Surrogate-model predictions

With surrogate r2SCAN+rVV10, we obtain for B2 VTc (111) on a cubic LiCl (100) substrate (remark: this method failed a lab check: work of separation) an interfacial work of separation of 0.77 J m⁻².
With surrogate r2SCAN+rVV10, we obtain for orthorhombic RuSb2 (110) on a cubic Cu3TaS4 (110) substrate an interfacial work of separation of 0.78 J m⁻².
Calculations on hexagonal Pm (0001) on an orthorhombic HfSi (001) substrate with surrogate r2SCAN+rVV10 yield an interfacial work of separation of 2.48 J m⁻².
Calculations on monoclinic Ir4Si5 (001) on a tetragonal CdAs2 (100) substrate with surrogate r2SCAN+rVV10 (remark: this method failed a lab check: work of separation) yield an interfacial work of separation of 1.55 J m⁻².
With surrogate r2SCAN+rVV10, we obtain for Fm-3m YP(100) on Pmmn RuB2(110) an interfacial work of separation of 1.89 J m⁻².
With surrogate r2SCAN+rVV10, we obtain for Fm-3m ZrO2(110) on P-1 Mg2V2O7(001) an interfacial work of separation of 1.4 J m⁻².
Calculations on fcc Ni (100) on a rutile IrO2 (110) substrate with surrogate r2SCAN+rVV10 yield an interfacial work of separation of 2.9 J m⁻².
Calculations on AlB2-type YSi2 (10-11) on a tetragonal Ir3Si (001) substrate with surrogate r2SCAN+rVV10 yield an interfacial work of separation of 4.42 J m⁻².